Surrogate-model predictions

ML-r2SCAN+rVV10 predicts that a cubic AlP(100)/hexagonal YCuO2(10-10) junction has a work of separation of 1.36 J/m².

ML-r2SCAN+rVV10 gives a tetragonal Cu2ZnSnS4(100)/tetragonal CaHBr(001) junction a work of separation of 0.23 J/m².

ML-r2SCAN+rVV10 gives a cubic LuIr2(111)/cubic HfW2(111) junction a work of separation of 6.76 J/m².

ML-r2SCAN+rVV10 gives a hexagonal Na3P(0001)/rhombohedral GaGeTe(0001) junction a work of separation of 0.33 J/m².

ML-r2SCAN+rVV10 predicts that P63mc BeO(0001)B on Cmc21 Si2N2O(100) has a work of separation of 4.08 J/m².

ML-r2SCAN+rVV10 predicts that a tetragonal MgSiAs2(101)/cubic TiPtGe(100) junction has a work of separation of 1.93 J/m².

ML-r2SCAN+rVV10 gives a cubic Ta3Al2C(100)/cubic KBr(100) junction (remark: this method failed a lab check: work of separation) a work of separation of 0.62 J/m².

ML-r2SCAN+rVV10 gives a cubic Co2FeGa(111)/rhombohedral KNdS2(0001) junction (remark: this method failed a lab check: work of separation) a work of separation of 0.55 J/m².

ML-r2SCAN+rVV10 predicts that a tetragonal TiAl3(101)/orthorhombic Pt3Ge2(001) junction has a work of separation of 3.29 J/m².

ML-r2SCAN+rVV10 predicts that a tetragonal Cr5B3(112)/monoclinic Ba2TiO4(001) junction (remark: this method failed a lab check: work of separation) has a work of separation of 1.51 J/m².

ML-r2SCAN+rVV10 predicts that a cubic ScPt(110)/cubic FeRh(111) junction has a work of separation of 3.02 J/m².

ML-r2SCAN+rVV10 predicts that a trigonal GaAsO4(0001)/cubic SrCl2(111) junction has a work of separation of 1.01 J/m².